Rough figures, taken from calculations and perturbed at random

{"compound": "monoclinic HfO2", "space_group": "P21/c", "system": "vacancy of Hf next to interstitial H", "method": "approximate HSE", "remark": "the host may rearrange around v_Hf–H_i(0); the host may rearrange around v_Hf(-1)", "association energy (V_Hf^1- + H_i^1+ ⇌ (V_Hf-H_i)^0, positive = bound) [eV]": 1.99}
{"compound": "wurtzite GaN", "space_group": "P63mc", "system": "As on N's site next to Li on Ga's site", "method": "approximate HSE", "remark": "As_N–Li_Ga(+2) can rearrange into a lower defect; As_N–Li_Ga(+2) has rearranged away from the named sites; As_N–Li_Ga can rearrange into a lower defect", "ε(2+/1+) − E_v [eV]": 1.37}
{"compound": "monoclinic ZrO2", "space_group": "P21/c", "system": "vacancy of O next to a vacancy of O", "method": "approximate HSE", "ε(1−/2−) − E_v [eV]": 5.11}